Neural-network predictions for known or invented materials

When monoclinic MgSb₆Bi (C2/m, #12) is calculated with ML-DFT (r2SCAN), the plasmonic figure of merit −ε′/ε″ at 633 nm is 0.23.